Estimates, from a fitted model

For each compound: ML-estimated forbidden gap [eV]; ML-estimated bulk modulus [GPa]
Cs2PdBr4 | 1.95 10.6
MgAg2GeTe3Se | 1.11 40.0
Zn3Na2(GeS4)2 | 3.18 34.5
CsLa0.8Pr0.2ZnTe3 [Cmcm] | 1.93 18.3
GdO₆SiV | 3.19 127
Ba3YScO6 | 4.35 98
Al₀.₀₃₈₉In₀.₉₃₄₁Te | 0.49 28.4
MnBi6Se9S | 0.47 40.1
Cu₁.₇₅Fe₀.₂₅O | 2.18 112
GeTe₀.₇₅S₀.₂₅ | 0.66 36.6
Cu₂ErO₅ [Pbam, #55] | 1.17 143
Cs3AgBi3SbTe8 | 0.34 26.6
BrMn₂Pr₃S₈ | 1.35 64
NaLuSn1.4Si0.6O6 | 4.51 134
Al₀.₉₅Ga₀.₀₅P₀.₈₂Sb₀.₁₈ | 1.86 81
Be2Fe3Pb6I25 | 2.13 15.0
Cr₀.₀₂In₁.₉₈Se₃ | 1.66 31.6
Zn₀.₉Mn₀.₁Te | 2.29 47.9
Tb₄Te₇ | 0.50 63
Ag₂Se₃Te | 1.21 28.3
Se₂Tb | 0.88 80
Zn2GeS4 | 3.12 53
Ba₃Ca₆Cd₆Sb₁₀ | 0.65 39.2
SiBi₀.₅Gd₀.₅Te₃ | 0.61 31.3